Estimated by a model fitted to DFT

formula & space group & system & method & result \\
\hline
rutile SnO$_2$ & P4$_2$/mnm, no. 136 & Cu$_\text{Sn}$-Cl$_\text{O}$ associate & surrogate hybrid DFT (HSE06) & pairing energy for Cl$_\text{O}^{+}$ + Cu$_\text{Sn}^{3-}$ -> (Cl$_\text{O}$–Cu$_\text{Sn}$)$^{2-}$ (isolated defects minus complex) 2.42 eV \\
A-type La$_2$O$_3$ & - & Co$_\text{i}$-Sn$_\text{La}$ associate & ML-predicted hybrid DFT (HSE06) & pairing energy for neutral defects (isolated defects minus complex) 1.84 eV \\
alpha-quartz SiO2 & P3221 & Sr on Si's site next to interstitial Li & surrogate hybrid DFT (HSE06) & pairing energy for Sr$_\text{Si}^{+}$ + Li$_\text{i}^{+}$ -> (Sr$_\text{Si}$–Li$_\text{i}$)$^{2+}$ (isolated defects minus complex) 0.3 eV \\
rutile TiO$_2$ & - & Br$_\text{O}$-Al$_\text{Ti}$ associate & ML-estimated hybrid DFT (HSE06) & pairing energy for Al$_\text{Ti}^{-}$ + Br$_\text{O}^{3+}$ -> (Al$_\text{Ti}$–Br$_\text{O}$)$^{2+}$ (isolated defects minus complex) 0.66 eV \\